* amorphous In50Zn33Hf17 oxide: ML-r²SCAN+rVV10 (remark: a learned potential made the glass) mass per unit volume 7.08 g/cc
* AlGaAs$_2$(001)/ScGa interface: ML-r²SCAN with HSE06 band edges (remark: this method failed a lab check) electron Schottky barrier 0.65 eV